{"formula": "monolayer WSe2 with a Si0.8Sc0.2Te1.63N0.18 overlayer", "xc": "ML-r2SCAN with hybrid band edges", "remark": "a learned potential made the glass; this method failed a lab check", "electron tunneling barrier [eV]": 0.72}
{"formula": "4H-SiC with a TbN0.14O1.29 overlayer", "xc": "ML-r2SCAN with hybrid band edges", "remark": "a learned potential made the glass; this method failed a lab check; 4f levels left out", "electron tunneling barrier [eV]": -0.19}
{"formula": "Ge with a P0.8In0.2O2.3 overlayer", "xc": "ML-r2SCAN with hybrid band edges", "remark": "a learned potential made the glass; this method failed a lab check", "electron tunneling barrier [eV]": 3.58}
{"formula": "GaN with a La0.7Hf0.3O1.41N0.16 overlayer", "xc": "ML-r2SCAN with hybrid band edges", "remark": "a learned potential made the glass; this method failed a lab check", "electron tunneling barrier [eV]": 1.58}
{"formula": "GaN with a Sm0.6Mg0.4O0.79N0.34 overlayer", "xc": "ML-r2SCAN with hybrid band edges", "remark": "a learned potential made the glass; this method failed a lab check; 4f levels left out", "electron tunneling barrier [eV]": 0.57}
{"formula": "monolayer MoS2 with a Mg0.8Al0.2O1.1 overlayer", "xc": "ML-r2SCAN with hybrid band edges", "remark": "a learned potential made the glass; this method failed a lab check", "electron tunneling barrier [eV]": 3.00}
{"formula": "amorphous P2O5 on GaP", "xc": "ML-r2SCAN with hybrid band edges", "remark": "a learned potential made the glass; this method failed a lab check", "electron tunneling barrier [eV]": 3.64}
{"formula": "monolayer WSe2 with a Sc2Si2O7 overlayer", "xc": "ML-r2SCAN with hybrid band edges", "remark": "a learned potential made the glass; this method failed a lab check", "electron tunneling barrier [eV]": 1.81}
{"formula": "4H-SiC with a Ta0.7La0.3Se2.2 overlayer", "xc": "ML-r2SCAN with hybrid band edges", "remark": "a learned potential made the glass; this method failed a lab check", "electron tunneling barrier [eV]": 0.29}
{"formula": "amorphous Ga0.7Zr0.3O1.65 on GaN", "xc": "ML-r2SCAN with hybrid band edges", "remark": "a learned potential made the glass; this method failed a lab check", "electron tunneling barrier [eV]": 0.91}
{"formula": "GaN with a Ga0.9Ta0.1O0.97N0.42 overlayer", "xc": "ML-r2SCAN with hybrid band edges", "remark": "a learned potential made the glass; this method failed a lab check", "electron tunneling barrier [eV]": 0.33}
{"formula": "monolayer MoS2 with a Ba0.8Ga0.2O0.8N0.2 overlayer", "xc": "ML-r2SCAN with hybrid band edges", "remark": "a learned potential made the glass; this method failed a lab check", "electron tunneling barrier [eV]": 1.88}
{"formula": "monolayer MoS2 with a Zr0.4Hf0.6O2 overlayer", "xc": "ML-r2SCAN with hybrid band edges", "remark": "a learned potential made the glass; this method failed a lab check", "electron tunneling barrier [eV]": 2.10}
{"formula": "amorphous Nd2Ti2O7 on 4H-SiC", "xc": "ML-r2SCAN with hybrid band edges", "remark": "a learned potential made the glass; this method failed a lab check; 4f levels left out", "electron tunneling barrier [eV]": -0.11}
{"formula": "monolayer WS2 with a Hf0.9Nd0.1O1.95 overlayer", "xc": "ML-r2SCAN with hybrid band edges", "remark": "a learned potential made the glass; this method failed a lab check; 4f levels left out", "electron tunneling barrier [eV]": 2.14}
{"formula": "SiGe3 with a Hf0.7Sb0.3O2.15 overlayer", "xc": "ML-r2SCAN with hybrid band edges", "remark": "a learned potential made the glass; this method failed a lab check", "electron tunneling barrier [eV]": 1.54}
{"formula": "SiGe3 with a Si0.1Ti0.9O2 overlayer", "xc": "ML-r2SCAN with hybrid band edges", "remark": "a learned potential made the glass; this method failed a lab check", "electron tunneling barrier [eV]": 0.84}
{"formula": "GaN with an Al0.8Ho0.2O1.5 overlayer", "xc": "ML-r2SCAN with hybrid band edges", "remark": "a learned potential made the glass; this method failed a lab check; 4f levels left out", "electron tunneling barrier [eV]": 2.31}
{"formula": "4H-SiC with a Si0.9Er0.1O1.95 overlayer", "xc": "ML-r2SCAN with hybrid band edges", "remark": "a learned potential made the glass; this method failed a lab check; 4f levels left out", "electron tunneling barrier [eV]": 2.66}
{"formula": "Ge7Sn with a Hf0.2Si0.8O2 overlayer", "xc": "ML-r2SCAN with hybrid band edges", "remark": "a learned potential made the glass; this method failed a lab check", "electron tunneling barrier [eV]": 4.39}
{"formula": "4H-SiC with an Al0.9Ho0.1S1.5 overlayer", "xc": "ML-r2SCAN with hybrid band edges", "remark": "a learned potential made the glass; this method failed a lab check; 4f levels left out", "electron tunneling barrier [eV]": 0.86}
{"formula": "monolayer MoSe2 with a Hf0.9P0.1O2.05 overlayer", "xc": "ML-r2SCAN with hybrid band edges", "remark": "a learned potential made the glass; this method failed a lab check", "electron tunneling barrier [eV]": 1.92}
{"formula": "GaN with a Nb0.9Sm0.1O1.75N0.44 overlayer", "xc": "ML-r2SCAN with hybrid band edges", "remark": "a learned potential made the glass; this method failed a lab check; 4f levels left out", "electron tunneling barrier [eV]": 0.41}
{"formula": "amorphous Ho0.7Ti0.3O1.65 on GaN", "xc": "ML-r2SCAN with hybrid band edges", "remark": "a learned potential made the glass; this method failed a lab check; 4f levels left out", "electron tunneling barrier [eV]": 1.32}